Machine-learning estimates for real and hypothetical materials (not first-principles results):

ML-r2SCAN+rVV10 gives a-Hf0.69Al0.23Si0.08O0.75N0.75 (remark: a learned potential made the glass) a density of 8.3 g/cm³. ML-r2SCAN+rVV10 gives amorphous Al68La16Zr16 oxynitride with 33% N (remark: a learned potential made the glass) a density of 4.2 g/cm³. ML-r2SCAN+rVV10 predicts that amorphous Si73Zn18La6B3 oxide (remark: a learned potential made the glass) has a density of 2.9 g/cm³. ML-r2SCAN+rVV10 gives amorphous Ge50Se39Te11 (remark: a learned potential made the glass) a density of 5.0 g/cm³. ML-r2SCAN+rVV10 predicts that a-Te48Sb27Ge25 (remark: a learned potential made the glass) has a density of 5.7 g/cm³. ML-r2SCAN+rVV10 predicts that a-Te74Se26 (remark: a learned potential made the glass) has a density of 5.5 g/cm³. ML-r2SCAN+rVV10 predicts that a-K2O-HfO2-ZrO2 (molar ratio 24.2:46:29.8) (remark: a learned potential made the glass) has a density of 6.0 g/cm³. ML-r2SCAN predicts that Fe60Ni30Ta10 metallic glass (remark: a learned potential made the glass) has a density of 9.5 g/cm³. ML-r2SCAN+rVV10 gives a-Te54Ga42Sb4 (remark: a learned potential made the glass) a density of 5.4 g/cm³. ML-r2SCAN+rVV10 predicts that a-ZrO2-Y2O3-Al2O3 (molar ratio 78.8:14.5:6.7) (remark: a learned potential made the glass) has a density of 5.2 g/cm³. ML-r2SCAN+rVV10 predicts that amorphous W70Mg30 oxide (remark: a learned potential made the glass) has a density of 5.4 g/cm³. ML-r2SCAN+rVV10 gives a-Te70Ga21S9 (remark: a learned potential made the glass) a density of 5.3 g/cm³. ML-r2SCAN+rVV10 predicts that amorphous Hf94La6 oxynitride with 28% N (remark: a learned potential made the glass) has a density of 9.6 g/cm³. ML-r2SCAN+rVV10 predicts that Na51Hf49 metallic glass (remark: a learned potential made the glass) has a density of 5.4 g/cm³. ML-r2SCAN+rVV10 gives a-Sn0.57Si0.43O1.45N0.36 (remark: a learned potential made the glass) a density of 4.9 g/cm³. ML-r2SCAN+rVV10 gives amorphous Zr82Ti12Ta6 oxide (remark: a learned potential made the glass) a density of 5.5 g/cm³.